{"compound": "Rb3Mg2Re2P2Br10O8", "space_group": "P-42m", "method": "ML-r2SCAN and r2SCAN+rVV10", "total (electronic + ionic) dielectric constant": 6.0}